Machine-learning estimates, not calculations

La4Ti3O12(10-14) [R-3]/AlP(100) [F-43m] interface by ML-estimated r2SCAN+rVV10 -> work of separation per unit area 2.11 J/m²
Nb3S4(11-20) [P63/m]/CaGeN2(100) [I-42d] interface by ML-estimated r2SCAN+rVV10 (remark: this method failed a lab check: work of separation) -> work of separation per unit area 1.81 J/m²